Predictions of a model fitted to DFT for real and hypothetical materials (not first-principles results):

[ML-DFT-r2SCAN] La4In5 (P6_3/mmc): density = 6.99 g/cc
[ML-DFT-r2SCAN] ScAu3In2 (P6_3/mmc): density = 12.1 g/cc